P$\bar{3}$m1 CaMg$_{2}$Sb$_{2}$(0001) on a F$\bar{4}$3m InAs(110) substrate by ML-r2SCAN+rVV10 (remark: this method failed a lab check) => work of separation 0.69 J/m²